Estimates, from a fitted model

# ML-estimated refractive index; ML-estimated band gap energy [eV]; ML-estimated coefficient of thermal conductivity [W/(cm K)]; ML-estimated melting point [kelvins]
H2 O2 Sr1 (P-3m1) | 1.58 6.17 0.085 1000
Be0.75Hg0.25Te | 2.91 1.92 0.0399 1300
Br10 K2 Os1 Zr1 | 1.94 1.73 0.00477 630
Al0.8Ga0.2N | 2.13 5.32 0.273 2500
Ho0.95Lu0.05HO (F-43m) | 2.07 4.20 0.0341 2000
H1 O8 Se2 Sm1 | 1.74 4.86 0.0203 930
Ba1 Mg1 O1 S1 | 2.05 4.15 0.0266 1700
Sb2 Sn3 Te6 | 3.90 0.35 0.0057 810